Estimates for ideal, clean interfaces

{"compound": "ZrH2(112) on Nb2AlC(10-10)", "method": "ML-estimated r²SCAN+rVV10", "W_sep [J m⁻²]": 1.7}
{"compound": "PtCoO2(01-12) on TaIrTe4(001)", "method": "ML-estimated r²SCAN+rVV10", "W_sep [J m⁻²]": 0.77}
{"compound": "P4/mmm PdHg(101) on P42/mnm IrO2(100)", "method": "ML-estimated r²SCAN+rVV10", "W_sep [J m⁻²]": 1.4}
{"compound": "Zr(0001)/Mg-terminated KMgF3(001)", "method": "ML-estimated r²SCAN+rVV10", "remark": "this method failed a lab check: a work of adhesion's change between two substrates", "W_sep [J m⁻²]": 0.89}
{"compound": "Fd-3m Bi2Ru2O7(111) on P42/nmc HfO2(101)", "method": "ML-estimated r²SCAN+rVV10", "remark": "this method failed a lab check: work of separation", "W_sep [J m⁻²]": 2.28}
{"compound": "Pm-3m YPt3(111) on P4/nmm PrOBr(001)", "method": "ML-estimated r²SCAN+rVV10", "remark": "this method failed a lab check: work of separation", "W_sep [J m⁻²]": 0.56}
{"compound": "Sc2Te3(001) on Y2Si2O7(010)", "method": "ML-estimated r²SCAN+rVV10", "W_sep [J m⁻²]": 0.88}
{"compound": "ZrC(100) on SrSe(100)", "method": "ML-estimated r²SCAN+rVV10", "remark": "this method failed a lab check: work of separation", "W_sep [J m⁻²]": 0.59}
{"compound": "ZrC(100) on Ba3SiO5(001)", "method": "ML-estimated r²SCAN+rVV10", "remark": "this method failed a lab check: work of separation", "W_sep [J m⁻²]": 1.02}
{"compound": "TaN(11-20) [P-6m2] on TaSb2(001)", "method": "ML-estimated r²SCAN+rVV10", "W_sep [J m⁻²]": 4.2}
{"compound": "Ti5Te4(100) on TiB2(10-12)", "method": "ML-estimated r²SCAN+rVV10", "W_sep [J m⁻²]": 1.7}
{"compound": "Pm-3m NbIr3(111) on P-3m1 Ta2C(01-11)", "method": "ML-estimated r²SCAN+rVV10", "W_sep [J m⁻²]": 4.55}
{"compound": "P63/mmc CuS(0001) on F-43m CuCl(111)A", "method": "ML-estimated r²SCAN+rVV10", "remark": "this method failed a lab check: work of separation", "W_sep [J m⁻²]": 0.48}
{"compound": "Mo(110) on La2Zr2O7(110)", "method": "ML-estimated r²SCAN+rVV10", "remark": "this method failed a lab check: work of separation", "W_sep [J m⁻²]": 1.06}
{"compound": "Pm-3m TbHg(100) on Fm-3m Pd(100)", "method": "ML-estimated r²SCAN+rVV10", "W_sep [J m⁻²]": 4.4}
{"compound": "TaC(100) on Hf3Si2(100)", "method": "ML-estimated r²SCAN+rVV10", "W_sep [J m⁻²]": 2.85}
{"compound": "KAlF4(001) on NaF(100)", "method": "ML-estimated r²SCAN+rVV10", "W_sep [J m⁻²]": 0.21}
{"compound": "Fm-3m NbN(100) on Cmcm V2B3(010)", "method": "ML-estimated r²SCAN+rVV10", "W_sep [J m⁻²]": 5.9}
{"compound": "LiBr(100) on Bi2GeO5(110)", "method": "ML-estimated r²SCAN+rVV10", "W_sep [J m⁻²]": 0.32}
{"compound": "P4/mbm Nb3Si2(110) on R-3c GaF3(01-12)", "method": "ML-estimated r²SCAN+rVV10", "remark": "this method failed a lab check: work of separation", "W_sep [J m⁻²]": 1.91}
{"compound": "Pd3Sn(111) on BiTaO4(010)", "method": "ML-estimated r²SCAN+rVV10", "remark": "this method failed a lab check: work of separation", "W_sep [J m⁻²]": 0.76}
{"compound": "Ta2N(10-10) on GaF3(01-12)", "method": "ML-estimated r²SCAN+rVV10", "remark": "this method failed a lab check: work of separation", "W_sep [J m⁻²]": 2.16}
{"compound": "NiSi(001) on Ba3P14(010)", "method": "ML-estimated r²SCAN+rVV10", "remark": "this method failed a lab check: work of separation", "W_sep [J m⁻²]": 1.1}
{"compound": "Nb(110) on Cu3TaTe4(100)", "method": "ML-estimated r²SCAN+rVV10", "remark": "this method failed a lab check: work of separation", "W_sep [J m⁻²]": 1.56}
{"compound": "P63/mmc AlTi4N3(0001) on P4/mmm FePt(100)", "method": "ML-estimated r²SCAN+rVV10", "W_sep [J m⁻²]": 5.01}
{"compound": "Ca(001)/Ta-terminated Ta2N(0001)", "method": "ML-estimated r²SCAN+rVV10", "remark": "this method has passed no lab check, and failed one on pairs that react", "W_sep [J m⁻²]": 2.35}
{"compound": "Nb3S4(10-10) on ZrTe3(10-1)", "method": "ML-estimated r²SCAN+rVV10", "W_sep [J m⁻²]": 1.22}
{"compound": "FeCo(110) on WC(11-20)", "method": "ML-estimated r²SCAN+rVV10", "W_sep [J m⁻²]": 4.4}
{"compound": "PtSi(100) on GdGaO3(110)", "method": "ML-estimated r²SCAN+rVV10", "remark": "this method failed a lab check: work of separation", "W_sep [J m⁻²]": 1.55}
{"compound": "GdSb(100) on Ta2Ni(110)", "method": "ML-estimated r²SCAN+rVV10", "W_sep [J m⁻²]": 3.13}
{"compound": "Hf(0001) on Cu(111)", "method": "ML-estimated r²SCAN+rVV10", "W_sep [J m⁻²]": 4.01}
{"compound": "ZrSiSe(001) on Ti2N(110)", "method": "ML-estimated r²SCAN+rVV10", "W_sep [J m⁻²]": 2.09}